Formula; Space group; Case; Method; Result
tetragonal Ba2AlO3F; I-4; absolute temperature 300 K; ML-DFT-r2SCAN; isotopically pure lattice thermal conductivity 1.78 W/mK
MgMn2O4; Imma; at 300 K; ML-r²SCAN+U; isotopically pure lattice thermal conductivity 19.3 W/mK
cubic Zn4La6O12S; I-43m; absolute temperature 300 K; ML-DFT-r2SCAN; isotopically pure lattice thermal conductivity 2.44 W/mK
monoclinic InAlSeS2; Cc; -; ML-DFT-r2SCAN; isotropic average of the lattice thermal conductivity tensor at room temperature without isotopic disorder (phonon Boltzmann equation, r2SCAN meta-GGA) 3.6 W/mK
tetragonal Cs2PdI2Cl4; I4/m; temperature: 300; ML-r²SCAN+rVV10; isotropic average of the lattice thermal conductivity tensor at room temperature without isotopic disorder (phonon Boltzmann equation, r2SCAN meta-GGA) 0.52 W/mK
orthorhombic Pr2ThS5; Pnma; absolute temperature 300 K; ML-DFT-r2SCAN; isotopically pure lattice thermal conductivity 2.50 W/mK
hexagonal Cs6K3GaSb4; P63/mmc; absolute temperature 300 K; ML-r²SCAN+rVV10; isotopically pure lattice thermal conductivity 0.43 W/mK
Na4Ga3Ge3O12Cl; P-43n; at 300 K; ML-DFT-r2SCAN; isotopically pure lattice thermal conductivity 4.1 W/mK
Ho2OSeF2; P63/m; at 300 K; ML-DFT-r2SCAN; isotopically pure lattice thermal conductivity 3.16 W/mK
orthorhombic BaCdSnSe4; Ama2; -; ML-r²SCAN+rVV10; isotropic average of the lattice thermal conductivity tensor at room temperature without isotopic disorder (phonon Boltzmann equation, r2SCAN meta-GGA) 1.19 W/mK
triclinic Be15Zn7CdTe2S21; P-1; absolute temperature 300 K; ML-r²SCAN+rVV10; isotopically pure lattice thermal conductivity 11.1 W/mK
orthorhombic Ba3Li8In9O32; Pnma; absolute temperature 300 K; ML-r²SCAN+U; isotopically pure lattice thermal conductivity 2.02 W/mK